## Cr7Al6Zr8 [Im-3m]
ML-r²SCAN results
modulus of rigidity: 61 GPa

## monolayer MoSi2N4 contacted by Ti3C2Cl2
ML-r²SCAN+rVV10 with HSE06 band edges results
remark: this method failed a lab check
electron Schottky barrier: 1.24 eV

## (211) HfRh2Si surface [No. 225]
ML-r²SCAN results
surface formation energy: 1.38 J/m²

## Cu5NiSc6 [No. 65]
ML-r²SCAN results
predicted band gap: 0.00 eV